{"compound": "(213) tetragonal ScNi2Si2 surface", "space_group": "I4/mmm, tetragonal", "method": "ML-r2SCAN", "E_surf [J/m2]": 1.8}
{"compound": "InAs/MgTe on InP(110)", "method": "ML-HSE06 + spin-orbit coupling", "remark": "this method failed a lab check", "VBM of InAs relative to MgTe [eV]": 0.7}
{"compound": "triclinic Mn2Fe2BiO9", "space_group": "P-1, triclinic", "method": "ML-r2SCAN+U and HSE06", "high-frequency dielectric constant": 6.9}
{"compound": "Sc4FeCu", "space_group": "P4/mmm", "system": "(001) surface", "method": "ML-r2SCAN", "E_surf [J/m2]": 1.1}
{"compound": "Mn2Ir", "space_group": "Fd-3m", "system": "(210) surface", "method": "ML-r2SCAN", "work function Φ [eV]": 4.3}
{"compound": "amorphous Al75B25 oxide", "method": "ML-r2SCAN", "remark": "a learned potential made the glass", "static relative permittivity": 7.3}
{"compound": "triclinic C16H15MgN4O3S", "space_group": "P-1, triclinic", "method": "ML-r2SCAN+rVV10", "estimated bandgap energy [eV]": 2.5}
{"compound": "tetragonal Mo5Si3(110) contact to α-Zn2SiO4(11-20)", "method": "ML-r2SCAN+rVV10 with HSE06 band edges", "remark": "this method failed a lab check", "ΦBn [eV]": 1.4}
{"compound": "largely disordered AlBa on amorphous Al2O3 with 4.5 O/nm² between them", "method": "ML-r2SCAN", "remark": "a learned potential made the glass; this method failed a lab check", "WF_eff [eV]": 3.0}
{"compound": "Na3VO4", "space_group": "P213", "system": "(110) surface", "method": "ML-r2SCAN", "ionization potential [eV]": 5.4}
{"compound": "triclinic Y3CuO6", "space_group": "P-1, triclinic", "system": "Fe on the Y site", "method": "ML-HSE06", "remark": "further charges may be stable", "E(+1/0) - E_VBM [eV]": 0.3}
{"compound": "rhombohedral Sm5Ag15Te9S6", "space_group": "R-3, rhombohedral", "system": "Ag antisite on the Te site", "method": "ML-DD-RSH-CAM", "remark": "further charges may be stable; 4f levels left out", "E(+1/0) - E_VBM [eV]": 1.0}